Task: estimate the ML-r2SCAN+rVV10 result for VF5 (space group I4/m).
Answer: distance to the next valence band 0.001 eV

Task: estimate the ML-DFT-r2SCAN result for HfZrFeZn (space group Amm2).
Answer: width of hyperbolic range 0.000 eV